Within ML-r2SCAN meta-GGA, Ti2Sn3O10 [Cmmm, No. 65] is found to have a total (electronic + ionic) dielectric constant of 42.8.